# Output of a DFT surrogate (not simulated directly)

We ran ML-DFT (PBEsol) on the (20-1) surface of Sr2Pt2Zn3 (C2/m) and found that its surface energy is 0.81 J/m2.